Surrogate-model predictions

ML-HSE06 run on bixbyite In2O3, complex of Be on the In sublattice and Mg substituting for In at nearest-neighbour separation (remark: shallow levels aren't counted) finished: E(+1/0) − E_VBM = 0.84 eV
estimated HSE06 run on wurtzite BeO (space group P63mc), Zn_Be-O_i pair (remark: shallow levels aren't counted) finished: ε(+2/+1) referenced to the valence band edge = 0.23 eV
estimated HSE06 run on 4H-SiC, O on the C site paired with a Pd atom occupying a C site (remark: shallow levels aren't counted) finished: +1/0 thermodynamic level (from VBM) = 1.68 eV
surrogate HSE06 run on 2H-WSe2, Be at a W site next to Si on the W site (remark: shallow levels aren't counted) finished: 0/-1 ionization level above the VBM = 0.42 eV
ML-HSE06 run on α-quartz SiO2, sodium interstitial beside interstitial sodium (remark: shallow levels aren't counted) finished: transition level for +2/0 relative to the VBM = 5.13 eV
estimated HSE06 run on quartz-type GeO2, complex of Mg on the Ge site and P at a Ge site (remark: shallow levels aren't counted) finished: transition level above valence band (+2/+1) = 0.33 eV
ML-HSE06 run on HfO2 (space group Pca21), Si replacing a Hf atom paired with interstitial Co (remark: shallow levels aren't counted) finished: -2/-3 ionization level above the VBM = 5.35 eV
surrogate HSE06 run on wurtzite GaN, nearest-neighbor pair of a Ni_i interstitial and a Cr interstitial (remark: shallow levels aren't counted) finished: thermodynamic charge transition level (+4/+3) from the valence band = 0.07 eV
estimated HSE06 run on β-Si3N4 (space group P63/m), Te substituting for N adjacent to one C atom in place of a host Si atom (remark: shallow levels aren't counted) finished: ε(+1/0) referenced to the valence band edge = 3.22 eV
ML-predicted HSE06 run on theta-Al2O3, extra Ni atom between lattice sites immediately neighbouring the N_i defect (remark: shallow levels aren't counted) finished: ε(+2/+1) above the valence band maximum = 1.35 eV
ML-estimated HSE06 run on hexagonal La2O3, C_O-Ti_La complex (remark: shallow levels aren't counted) finished: +5/+3 ionization level above the VBM = 2.7 eV
surrogate HSE06 run on hafnon, HfSiO4, substitutional Te on the O site directly beside interstitial Mn (remark: shallow levels aren't counted) finished: transition level above valence band (+2/+1) = 3.14 eV
surrogate HSE06 run on zinc-blende InP (space group F-43m), nearest-neighbor pair of Hf substituting for In and a F atom occupying a P site (remark: shallow levels aren't counted) finished: energy of the +1/0 transition above the valence band top = 1.29 eV
ML-estimated HSE06 run on β-Ga2O3, substitutional Si on the O site directly beside K at an interstitial site (remark: shallow levels aren't counted) finished: thermodynamic +5/+3 level above the valence band = 1.8 eV
ML-predicted HSE06 run on cubic Y2O3, complex of a single Ti atom replacing Y and the Si_Y substitutional defect at nearest-neighbour separation (remark: shallow levels aren't counted) finished: -2/-3 charge-state transition energy above the VBM = 5.6 eV
surrogate HSE06 run on C (space group Fd-3m), N on the C site beside a Li atom occupying a C site (remark: shallow levels aren't counted) finished: location of ε(+1/0) above the valence band edge = 0.84 eV
estimated HSE06 run on Hf0.5Zr0.5O2 in hafnia's polar orthorhombic form, with Hf and Zr in alternate (001) planes, Sc substituting for Zr immediately neighbouring Cd occupying one Hf site (remark: shallow levels aren't counted) finished: transition level for -1/-3 relative to the VBM = 1.39 eV
estimated HSE06 run on monoclinic ZrO2, S on O's site next to Zn on Zr's site (remark: shallow levels aren't counted) finished: (+4/+2) level measured from the valence band maximum = 1.46 eV
ML-HSE06 run on diamond cubic Si, single Sb atom replacing Si next to one Co atom in an interstitial position (remark: shallow levels aren't counted) finished: location of ε(+2/+1) above the valence band edge = 0.74 eV
ML-predicted HSE06 run on germanium, one Sn atom in place of a host Ge atom directly beside Zn at a site normally held by Ge (remark: shallow levels aren't counted) finished: (-1/-2) level measured from the valence band maximum = 0.18 eV
ML-estimated HSE06 run on crystalline InGaZnO4, with Ga and Zn ordered in rows, Mg substituting for Zn paired with the Ga interstitial at nearest-neighbour distance (remark: shallow levels aren't counted) finished: +3/+1 level, VBM-referenced = 2.6 eV
surrogate HSE06 run on SiGe, ordered as zinc blende (the real alloy is random), B substituting for Si as a nearest neighbour of S at a site normally held by Si (remark: shallow levels aren't counted) finished: thermodynamic +1/0 level above the valence band = 0.68 eV
estimated HSE06 run on rutile SnO2, single Sb atom replacing Sn paired with one P atom in place of a host O atom at nearest-neighbour distance (remark: shallow levels aren't counted) finished: transition level above valence band (+1/0) = 1.74 eV
surrogate HSE06 run on zinc-blende GaP, complex of Cl substituting for P and Li substituting for Ga (remark: shallow levels aren't counted) finished: transition level above valence band (-1/-2) = 2.2 eV
surrogate HSE06 run on bulk 2H-MoS2, Ta_Mo-Cl_i complex (remark: shallow levels aren't counted) finished: 0/-1 charge-state transition energy above the VBM = 1.28 eV